Please note that all values here are machine-learned estimates of the indicated method's results, not actual calculations or measurements. Some random noise has been added.

The energy of segregation (dopant at the optimal interface site minus dopant in the semiconductor) for the Cr (bcc)/Ge(001) heterointerface hosting an extra Ni atom between lattice sites (remark: an idealized interface), according to surrogate r2SCAN, is -2.2 eV.
The short answer is that the surrogate r2SCAN best-site segregation energy (interface minus semiconductor interior) for W at an interstitial site in the interfacial region of Pt3Si/SiGe(001) (remark: an idealized interface) is -3.2 eV.
For an interface between RhSi and SiGe(110) containing Ag at an interstitial site (remark: an idealized interface), the segregation energy at the surrogate r2SCAN level of theory is about -2.41 eV.
With surrogate r2SCAN, the interfacial dopant segregation energy for interstitial Hf at the interface of PtTe2 on Si(110) (remark: an idealized interface) is -3.28 eV.
Surrogate r2SCAN | Si occupying one Ge site at the Ge(111) face beneath a layer of LaPt2 (remark: an idealized interface) | dopant segregation energy (positive if the dopant prefers the semiconductor interior to every interface site) | about -0.4 eV
In the surrogate r2SCAN description of interstitial Ti at the interface that Ge(110) forms with GdSi (remark: an idealized interface), the segregation energy (dopant energy at the best interface site minus that inside the semiconductor) is about -3.5 eV.
For substitutional C located at the Ge(111)/YC2 (relaxed from COD 1532420) boundary (remark: an idealized interface), the surrogate r2SCAN segregation energy is -1.2 eV.
The value we adopt for the surrogate r2SCAN segregation energy (final minus initial energy as the dopant leaves the semiconductor interior for the best interface site) of an interface between NiAl and Si(110) containing an extra Ti atom between lattice sites (remark: an idealized interface) is about -1.4 eV.
The surrogate r2SCAN number for the segregation energy (dopant energy at the best interface site minus that inside the semiconductor) of interstitial W placed at the Pd-on-Si(110) interface (remark: an idealized interface) is -2.2 eV.
Question: For an interstitial Mn atom at the interface of Si(110) with an overlayer of ZrSi2 (remark: an idealized interface), what is the segregation energy (negative when the best interface site is more stable than a site inside the semiconductor) in surrogate r2SCAN? Answer: -1.89 eV.
The surrogate r2SCAN data give the interface segregation energy (lowest-energy interface site minus semiconductor bulk site) for amorphous Tm0.9Zn0.1O1.45 on Ge(001) with Te on the Ge sublattice at the interface (remark: an idealized interface; a learned potential made the glass) as -1.9 eV.
Based on surrogate r2SCAN, the energy of segregation (dopant at the optimal interface site minus dopant in the semiconductor) for Sc at an interstitial site at the interface of ZrSi2 on Ge(001) (remark: an idealized interface) is estimated at -2.1 eV.
Next is S occupying one Si site at an interface site in the amorphous Ho2Si2O7/Si(001) stack (remark: an idealized interface; a learned potential made the glass), where surrogate r2SCAN puts the interface segregation energy (referenced to the dopant inside the semiconductor, negative if the best interface site attracts it) at about -1.9 eV.
The solute segregation energy (energy with the dopant at its preferred interface site less that with it in the semiconductor) that surrogate r2SCAN assigns to substitutional N at the interface of Si(110) with an overlayer of Mg (hcp) (remark: an idealized interface) is -2.6 eV.
Surrogate r2SCAN predicts the interfacial segregation energy for the amorphous SnO2/Si(001) heterointerface hosting the O interstitial (remark: an idealized interface; a learned potential made the glass) to be -1.33 eV.
